Estimates, from a fitted model

For each compound: ML-estimated enthalpy of formation ΔH_f [eV/atom]; ML-estimated melting point [K]; ML-estimated volume per atom [Å³]
GdV<sub>2</sub>: 0.02 1478 19.2
Gd(GaS<sub>2</sub>)<sub>3</sub>: -1.29 1354 21
Sr1.4Mg0.6N: -0.67 1325 24
SrTaN<sub>2</sub> (R-3m): -1.50 2539 13.1
CoH<sub>6</sub>SO<sub>7</sub>: -1.24 610 9.0
copper(II) iodide (CuI<sub>2</sub>): -0.23 649 32
FeH<sub>4</sub>O<sub>3</sub>: -1.15 674 7.8
CuNO<sub>5</sub>H<sub>3</sub> (P-1): -0.64 496 9.9
KMn<sub>6</sub>Ir<sub>2</sub>Pb<sub>2</sub>: -0.12 1310 18.4
Ni3Re7: -0.08 2328 13.5
GeHo2Ni2 (Immm): -0.68 1483 18.2
Ge3Pd2F20: -2.08 569 12.3
CeGeO4: -2.84 1779 12.7
CaH<sub>4</sub>(IO)<sub>2</sub>: -1.34 628 18.0
GeCl2: -0.91 415 26
ClCO (R3m): -0.52 262 18.7